Machine-learning estimates, not calculations

Calculations on a single Sb atom replacing Si directly beside a single Cl atom replacing C in 4H-SiC in P63mc with estimated HSE06 yield a neutral binding energy of 1.42 eV.

With ML-estimated r2SCAN, we obtain for Ga migration by the interstitial mechanism in GeO2 in P3121 (α-quartz, charge -1) a migration barrier of 1.21 eV.

With estimated HSE06, we obtain for C replacing a Ge atom paired with a Mn interstitial in germanium (remark: shallow levels aren't counted) a transition level above valence band (+2/+1) of 0.09 eV.

With ML-r2SCAN, we obtain for the interstitial Ti atom in charge state +3 in tetragonal ZrO2 a hopping barrier for long-range diffusion of 2.41 eV.

Calculations on Nb migration by the interstitial mechanism in YF3 in Pnma (orthorhombic, charge +3) with ML-estimated HSE06 yield a hopping barrier for long-range diffusion of 1.92 eV.

Calculations on Au interstitial carrying total charge -1 in CaF2 in Fm-3m (fluorite-type) with estimated HSE06 yield a migration energy of 1.04 eV.

With surrogate HSE06, we obtain for F on Ge's site next to Sn on Ge's site in zinc-blende SiGe (an ordered alloy) a binding energy of the pair in charge state +3 of 0.23 eV.

Calculations on a complex of sodium substituting for hafnium and a Cu_i interstitial in Hf0.5Zr0.5O2 in hafnia's polar orthorhombic form, with Hf and Zr in alternate (001) planes with surrogate HSE06 yield a E_B (neutral) of 6.34 eV.

With estimated HSE06, we obtain for the S_C-N_i pair in diamond (remark: shallow levels aren't counted) a ε(0/-1) − E_V of 4.62 eV.

Calculations on interstitial Ti carrying total charge +2 in rutile SnO2 with ML-estimated r2SCAN yield a migration barrier of 1.4 eV.

Calculations on the O interstitial with Li on the Y sublattice as its nearest neighbour in cubic Y2O3 in Ia-3 with ML-predicted HSE06 yield a binding energy (Fermi level at mid-gap) of -0.95 eV.

Calculations on interstitially diffusing Ag [+2] in GaP in F-43m (zinc-blende) with ML-estimated HSE06 yield a long-range migration barrier of 0.6 eV.